| Formula | Space group | System | Functional | Result |
|---|---|---|---|---|
| BeTm2Se4 | Pnma | (001) surface | ML-r²SCAN | adsorption energy of H by r2SCAN 1.18 eV |
| Al<sub>4</sub>Cu<sub>4</sub>Sc<sub>3</sub> (021) surface | #65 | - | ML-RPBE | adsorption energy of H by RPBE -0.63 eV |
| Mn<sub>5</sub>C<sub>3</sub>Co<sub>2</sub> (0001) surface | #166 | - | ML-RPBE | adsorption energy of CO by RPBE -1.54 eV |
| Al<sub>5</sub>RuZr (112) surface | #123 | - | an ML model of the study of adsorption in HSE06+D4 (starting from r²SCAN's structures) | adsorption energy of S by HSE06+D4 -2.61 eV |
| Ni<sub>2</sub>Fe<sub>7</sub>W<sub>6</sub>N<sub>3</sub> (100) surface | #25 | - | ML-r²SCAN | adsorption energy of H by r2SCAN -0.87 eV |
| Sc2Au2Sn | P4/mbm | (201) surface | an ML model of the study of adsorption in HSE06 (starting from r²SCAN's structures) | adsorption energy of H by HSE06 -0.52 eV |
| Mo<sub>6</sub>ZnZrP<sub>3</sub>C<sub>2</sub> (110) surface | #123 | - | ML-r²SCAN | adsorption energy of H by r2SCAN -0.70 eV |
| NbGeSb (201) surface | #129 | - | ML-RPBE | adsorption energy of CH3 by RPBE 0.60 eV |
| CePt3 | Pm-3m | (111) surface | an ML model of the study of adsorption in HSE06 (starting from r²SCAN+rVV10's structures) | adsorption energy of CO by HSE06 -1.51 eV |
| W<sub>3</sub>Ta (101) surface | #123 | - | ML-r²SCAN | adsorption energy of N by r2SCAN -2.26 eV |
| barium zirconium oxide (021) surface | #12 | - | ML-r²SCAN | adsorption energy of H by r2SCAN 0.92 eV |
| Sc<sub>4</sub>SiTe<sub>3</sub> (100) surface | #221 | - | ML-RPBE | adsorption energy of N by RPBE -0.83 eV |
| LaPt2Mg2 | I4/mmm | (103) surface | ML-BEEF-vdW, on RPBE's structures | adsorption energy of CO by BEEF-vdW -0.90 eV |
| SrLi<sub>4</sub>As<sub>2</sub> (01-12) surface | #166 | - | an ML model of the study of adsorption in HSE06 (starting from r²SCAN+rVV10's structures) | adsorption energy of S by HSE06 -0.93 eV |
| TaMnTe<sub>4</sub> (100) surface | #10 | - | ML-RPBE | adsorption energy of S by RPBE 0.67 eV |
| SnNi<sub>2</sub>EuSi (001) surface | #107 | - | ML-RPBE | adsorption energy of H by RPBE -0.11 eV |
| HfTa3N | Pmn21 | (010) surface | an ML model of the study of adsorption in HSE06 (starting from r²SCAN+rVV10's structures) | adsorption energy of CO by HSE06 -2.88 eV |
| BaB<sub>2</sub>C<sub>4</sub> (010) surface | #63 | - | ML-r²SCAN | adsorption energy of O by r2SCAN -0.34 eV |
| NbSn2 | Fddd | (011) surface | an ML model of the study of adsorption in HSE06+D4 (starting from r²SCAN's structures) | adsorption energy of O by HSE06+D4 -1.26 eV |
| CoThC<sub>2</sub> (101) surface | #38 | - | ML-r²SCAN | adsorption energy of S by r2SCAN -2.94 eV |
| Pt<sub>3</sub>S<sub>4</sub> (0001) surface | #166 | - | ML-RPBE | adsorption energy of O by RPBE 1.65 eV |
| Fe<sub>2</sub>La (111) surface | #63 | - | an ML model of the study of adsorption in HSE06 (starting from r²SCAN's structures) | adsorption energy of S by HSE06 -3.27 eV |
| ordered Cu<sub>5</sub>As<sub>0.5</sub>P<sub>0.5</sub>Pt<sub>6</sub> (10-1) surface | #8 | - | an ML model of the study of adsorption in HSE06 (starting from r²SCAN's structures) | adsorption energy of CO by HSE06 -1.63 eV |
| ZrPuSe (010) surface | #14 | - | an ML model of the study of adsorption in HSE06 (starting from r²SCAN's structures) | adsorption energy of H by HSE06 -0.96 eV |
| Be<sub>7</sub>FeHf<sub>3</sub> (113) surface | #63 | - | ML-RPBE | adsorption energy of C by RPBE 0.80 eV |
| Fe5Ge3 | P63/mcm | (30-34) surface | ML-r²SCAN | adsorption energy of CO by r2SCAN -1.84 eV |
| Hf4SiC2As | P-6m2 | (0001) surface | ML-RPBE | adsorption energy of HCOO by RPBE -3.26 eV |
| AgRu<sub>2</sub>H<sub>2</sub> (103) surface | #139 | - | ML-RPBE | adsorption energy of H by RPBE -0.32 eV |
| Au<sub>4</sub>CuPd<sub>2</sub> (110) surface | #12 | - | an ML model of the study of adsorption in HSE06+D4 (starting from r²SCAN's structures) | adsorption energy of H by HSE06+D4 -0.30 eV |
| SnP2O7 | P-1 | (1-10) surface | ML-RPBE | adsorption energy of H by RPBE -0.21 eV |
| CuCoLa (011) surface | #14 | - | ML-r²SCAN | adsorption energy of OOH by r2SCAN 1.43 eV |
| WTi<sub>7</sub>As<sub>8</sub> (100) surface | #225 | - | ML-RPBE | adsorption energy of H by RPBE -0.11 eV |